ML-r2SCAN gives the InMg/Al2O3 interface (remark: a learned potential made the glass; this method failed a lab check) an effective work function (EWF) of 3.47 eV.
ML-r2SCAN gives the crystalline ZrC/Al2O3 interface (remark: a learned potential made the glass; this method failed a lab check) an effective work function (EWF) of 4.32 eV.
ML-r2SCAN gives the OsBa/ZrO2 interface (remark: a learned potential made the glass; this method failed a lab check) an effective work function (EWF) of 3.57 eV.
ML-r2SCAN gives the Mg3Hf/SiO2 interface (remark: a learned potential made the glass; this method failed a lab check) an effective work function (EWF) of 3.31 eV.
ML-r2SCAN gives the PdV/Al2O3 interface, with 4.5 O/nm² at the interface (remark: a learned potential made the glass; this method failed a lab check) an effective work function (EWF) of 4.83 eV.
ML-r2SCAN gives the GaSi3/Al2O3 interface (remark: a learned potential made the glass; this method failed a lab check) an effective work function (EWF) of 4.00 eV.
ML-r2SCAN predicts that the BaTc/HfO2 interface (remark: a learned potential made the glass; this method failed a lab check) has an effective work function (EWF) of 3.27 eV.
ML-r2SCAN gives the Nb3Rh/ZrO2 interface (remark: a learned potential made the glass; this method failed a lab check) an effective work function (EWF) of 3.96 eV.
ML-r2SCAN gives largely disordered Y3Sc on amorphous Al2O3 (remark: a learned potential made the glass; this method failed a lab check) an effective work function (EWF) of 3.27 eV.
ML-r2SCAN gives SrAl on amorphous SiO2 (remark: a learned potential made the glass; this method failed a lab check) an effective work function (EWF) of 2.87 eV.
ML-r2SCAN predicts that PtBa on amorphous HfO2 (remark: a learned potential made the glass; this method failed a lab check) has an effective work function (EWF) of 3.38 eV.
ML-r2SCAN gives the crystalline W3Ir/HfO2 interface, with 2 O/nm² at the interface (remark: a learned potential made the glass; this method failed a lab check) an effective work function (EWF) of 4.33 eV.
ML-r2SCAN predicts that the crystalline Ti3HfN4/Al2O3 interface (remark: a learned potential made the glass; this method failed a lab check) has an effective work function (EWF) of 3.27 eV.
ML-r2SCAN predicts that ZrSi3 on amorphous ZrO2 with 2 O/nm² between them (remark: a learned potential made the glass; this method failed a lab check) has an effective work function (EWF) of 3.81 eV.
ML-r2SCAN predicts that the BaCo/HfO2 interface, with 2 O/nm² at the interface (remark: a learned potential made the glass; this method failed a lab check) has an effective work function (EWF) of 3.29 eV.
ML-r2SCAN predicts that Pt3Zr on amorphous SiO2 (remark: a learned potential made the glass; this method failed a lab check) has an effective work function (EWF) of 4.54 eV.